Surrogate-model predictions

At the ML-HSE06 level, a single O interstitial and one Cd atom in place of a host Ga atom on neighbouring sites in wurtzite GaN (remark: shallow levels aren't counted) shows a transition level above valence band (0/-1) of 1.19 eV.
At the ML-predicted HSE06 level, interstitial Co in the first coordination shell of a single Al atom replacing B in hexagonal BN shows a binding energy of the neutral pair of 1.9 eV.
At the ML-estimated HSE06 level, a nearest-neighbor pair of interstitial sodium and substitutional iron on the silicon sublattice in orthorhombic Si2N2O shows a binding energy (positive if they attract) (Fe_Si(0) + Na_i(+1) → Fe_Si–Na_i(+1)) of 0.4 eV.
According to estimated HSE06, molybdenum on the carbon site paired with a H_i interstitial in diamond (C) has a fixed-charge binding energy for Mo_C(0) + H_i(-1) → Mo_C–H_i(-1) of 1.58 eV.
At the ML-HSE06 level, Zn at a site normally held by Ge in the first coordination shell of one Mn atom in an interstitial position in germanium shows a binding energy (positive if they attract) (Fermi level at the conduction band's bottom) of 0.82 eV.
At the estimated HSE06 level, a nearest-neighbor pair of niobium at a titanium site and iodine in place of one oxygen atom in anatase TiO2 shows a binding energy of the pair in charge state +6 of -0.5 eV.
At the ML-HSE06 level, Fe on Hf's site next to Fe on Hf's site in HfZrO4 (Pc) (an ordered alloy) shows a charge-neutral pair binding energy of 0.2 eV.
According to ML-HSE06, a vacancy of In next to interstitial Li in zinc-blende InP has a binding energy (positive if they attract) (Fermi level at mid-gap) of 1.4 eV.
According to ML-predicted HSE06, one Zn atom in place of a host Si atom directly beside the N interstitial in 4H-SiC (remark: shallow levels aren't counted) has a charge transition level (-1/-2) below the conduction band minimum of 0.75 eV.
According to ML-estimated HSE06, Be occupying one In site and the Mg_In substitutional defect side by side in bixbyite In2O3 has a binding energy with the Fermi level at the host's own trapped hole's level of 0.83 eV.
According to estimated HSE06, In at a Ga site paired with Ta replacing a Ga atom in β-Ga2O3 has a binding energy (positive if they attract) (In_Ga(0) + Ta_Ga(+1) → In_Ga–Ta_Ga(+1)) of 0.04 eV.
At the ML-HSE06 level, substitutional Mn on the Al site in the first coordination shell of Ge occupying one Al site in 2H-AlN (remark: shallow levels aren't counted) shows a (+3/+2) level measured from the valence band maximum of 0.08 eV.
According to estimated r2SCAN, P interstitial in charge state +5 in rock-salt MgO has a diffusion barrier of 3.23 eV.
At the estimated HSE06 level, a single As atom replacing Si with a single Ag atom replacing Si as its nearest neighbour in silicon (remark: shallow levels aren't counted) shows a ε(0/-1) referenced to the valence band edge of 0.83 eV.
According to ML-HSE06, the Li-on-Y substitution and an interstitial C atom side by side in cubic Y2O3 (Ia-3) (remark: shallow levels aren't counted) has a E(-3/-4) − E_VBM of 4.94 eV.
According to surrogate HSE06, substitutional Nb on the Hf sublattice next to a Se atom occupying an O site in monoclinic HfO2 (remark: shallow levels aren't counted) has a +1/0 level relative to the VBM of 3.68 eV.
At the ML-HSE06 level, K substituting for Al next to a H atom at an interstitial site in α-Al2O3 (R-3c) shows a binding energy (positive if they attract) (K_Al(+1) + H_i(+1) → K_Al–H_i(+2)) of 0.71 eV.
At the ML-estimated HSE06 level, interstitial Bi atoms with charge +5 in quartz-type GeO2 shows a kinetic barrier to long-range diffusion of 1.44 eV.
According to ML-predicted HSE06, a nearest-neighbor pair of a Fe interstitial and a Cu_i interstitial in fluorite CeO2 has a fixed-charge binding energy (q = +1) of 0.57 eV.
At the ML-estimated HSE06 level, a complex of Ti substituting for In and W substituting for In in InGaZnO4 (P2/m) (an ordered alloy) shows a reaction energy gain for Ti_In(+1) + W_In(+3) → Ti_In–W_In(+4) of -0.61 eV.
According to ML-estimated HSE06, C on Si's site next to Cd on Si's site in α-quartz SiO2 (remark: shallow levels aren't counted) has a transition level above valence band (0/-1) of 1.98 eV.
At the ML-estimated HSE06 level, a missing Zn atom beside Nb replacing a Zn atom in wurtzite ZnO (P63mc) shows a neutral-state association energy of 5.06 eV.
According to estimated r2SCAN, As(i) in the -1 charge state in Sc2O3 (bixbyite) has a rate-limiting migration barrier of 1.27 eV.
According to ML-predicted HSE06, a single Al atom replacing Si as a nearest neighbour of Zr substituting for Si in β-Si3N4 (P63/m) (remark: shallow levels aren't counted) has a ε(-2/-3) − E_V of 5.49 eV.